# ML estimates

Calculations on the interface of In₀.₁₈₇₅Ga₀.₈₁₂₅As₀.₆₈₇₅Sb₀.₃₁₂₅ with In₀.₄₃₇₅Al₀.₄₃₇₅Ga₀.₁₂₅P, (001) orientation, at the in-plane lattice constant of In₀.₀₆₂₅Ga₀.₉₃₇₅As with ML-HSE06 + spin-orbit coupling (remark: this method failed a lab check) yield a hole barrier from In₀.₁₈₇₅Ga₀.₈₁₂₅As₀.₆₈₇₅Sb₀.₃₁₂₅ into In₀.₄₃₇₅Al₀.₄₃₇₅Ga₀.₁₂₅P of 1.23 eV.
With ML-r2SCAN+rVV10, we obtain for K8Cl3O2F (space group P1) a formation energy from the elements of -1.92 eV per atom.
With ML-r²SCAN, we obtain for the (001) surface of CaRu2Si2 (space group I4/mmm) a WF of 2.19 eV.
Calculations on CsKCuBi (space group P-3m1) with ML-r2SCAN+rVV10 yield a hole effective mass of 1.64 m_0.
With ML-r²SCAN, we obtain for Cu₆ThO₈ (space group Fm-3m, no. 225) a bulk modulus B of 140 GPa.
Calculations on amorphous Si87Y13 oxide with an ML model of a learned potential yield a mass density of 2.52 g/cc.
Calculations on Fm-3m TbN (100) on F-43m SiGe (110) with ML-r2SCAN+rVV10 with HSE06 band edges (remark: 4f levels left out) yield a hole barrier from TbN into SiGe of -0.68 eV.
With ML-r2SCAN+rVV10, we obtain for Se-Ge-Si glass (9 at.% Ge and 4 at.% Si, balance Se) (remark: a learned potential made the glass) an elastic modulus of 12.0 GPa.
Calculations on LiBa₂YO (space group P4/mmm, no. 123) with ML-r2SCAN+rVV10 yield a formation energy from the elements of -1.12 eV per atom.
With ML-r²SCAN, we obtain for crystalline NbZrN2 on amorphous Al2O3 with 7 O/nm² between them (remark: a learned potential made the glass; this method failed a lab check) an eWF of 5.21 eV.
Calculations on a (114) slab of Y₂Pd₂In₂P₃ (space group I-4m2, no. 119) with ML-r²SCAN yield a surface energy σ of 0.89 J/m^2.
Calculations on a (104) slab of RbTi₂OSe₂ (space group P4/mmm, no. 123) with ML-r²SCAN yield a WF of 3.17 eV.